Q: What does ML-r²SCAN give for Ti2Pt2InSb in I-42d (temperature: 300)?
A: The κ_L (avg., isotopically pure, 300 K, r2SCAN-BTE) is 13.1 W/m-K.

Task: estimate the ML-r²SCANh result for LaWO4Cl in P-1.
Answer: total (electronic + ionic) dielectric constant 10.0

Task: estimate the ML-HSE06 result for Al5Nb3O12 in P6_3/m.
Answer: predicted band-gap energy 2.25 eV

Task: estimate the ML-r²SCAN+rVV10 with HSE06 band edges result for rhombohedral RbLaO2(10-14) grown on cubic Na2Se(111), coincidence cell 2.
Answer: band offset VBM(RbLaO2) − VBM(Na2Se) -0.52 eV